Estimated by a model fitted to DFT

* o-hafnia (space group Pca2₁, #29), lutetium-vacancy pair (Lu_Hf–V_Hf): estimated HSE (remark: shallow levels aren't counted) transition level above valence band (-2/-3) 2.02 eV
* alpha-aluminum oxide, lutetium-oxygen pair (Lu_Al–Oᵢ): surrogate HSE (remark: shallow levels aren't counted) transition level above valence band (0/-2) 4.14 eV
* monoclinic zirconium dioxide, rhenium-carbon pair (Re_Zr–Cᵢ): surrogate HSE binding energy (positive if they attract) (Re_Zr(-1) + C_i(-2) → Re_Zr–C_i(-3)) 1.05 eV
* SiC (space group F-43m), O migration by the vacancy mechanism, 3C, on Si's site, paired with a vacancy of Si, charge -2: ML-HSE migration barrier 5.13 eV
* gallium(III) nitride, manganese-sulfur pair (Mn_Ga–S_N): surrogate HSE binding energy (positive if they attract) (between neutral defects) 2.45 eV
* aluminum nitride, boron-niobium pair (B_Al–Nb_Al): ML-HSE binding energy (positive if they attract) (B_Al(0) + Nb_Al(-1) → B_Al–Nb_Al(-1)) 0.56 eV